Surrogate-model predictions for materials that may not exist (not simulated directly)

* CoZn5 in Pmmn: ML-r2SCAN volume-normalised absorption cross-section of a small spherical particle in water over 700–1350 nm 4.11 μm²/μm³
* orthorhombic Cu1 Ti6 Zn5 in Cmmm, no. 65: ML-r2SCAN volume-normalised absorption cross-section of a small spherical particle in water over 700–1350 nm 5.45 μm²/μm³
* Rh4Ir2In2B in I4/mmm: ML-r2SCAN volume-normalised absorption cross-section of a small spherical particle in water over 700–1350 nm 4.19 μm²/μm³
* monoclinic La4 N5 O2 in C2/m, no. 12: ML-r2SCAN volume-normalised absorption cross-section of a small spherical particle in water over 700–1350 nm 10.4 μm²/μm³
* monoclinic Ga2 Pt5 Rh5 in C2/m, no. 12: ML-r2SCAN volume-normalised absorption cross-section of a small spherical particle in water over 700–1350 nm 2.53 μm²/μm³
* tetragonal La1 P1 Pd2 Pt1 in P4/nmm, no. 129: ML-r2SCAN volume-normalised absorption cross-section of a small spherical particle in water over 700–1350 nm 6.63 μm²/μm³
* tetragonal Sc10 Te19 in P4₂/n, no. 86: ML-r2SCAN+rVV10 volume-normalised absorption cross-section of a small spherical particle in water over 700–1350 nm 5.29 μm²/μm³
* orthorhombic Co1 Si2 Zr1 in Immm, no. 71: ML-r2SCAN volume-normalised absorption cross-section of a small spherical particle in water over 700–1350 nm 5.34 μm²/μm³
* trigonal C1 N1 P1 Ti3 in P3̄m1, no. 164: ML-r2SCAN volume-normalised absorption cross-section of a small spherical particle in water over 700–1350 nm 4.30 μm²/μm³
* tetragonal In1 Ir2 Ti1 in P4/mmm, no. 123: ML-r2SCAN volume-normalised absorption cross-section of a small spherical particle in water over 700–1350 nm 4.41 μm²/μm³
* rhombohedral Nb12 Ti1 in R3̄m, no. 166: ML-r2SCAN volume-normalised absorption cross-section of a small spherical particle in water over 700–1350 nm 3.21 μm²/μm³
* Zr8Sc16Ga35Mo5 in P4/mmm: ML-r2SCAN volume-normalised absorption cross-section of a small spherical particle in water over 700–1350 nm 4.30 μm²/μm³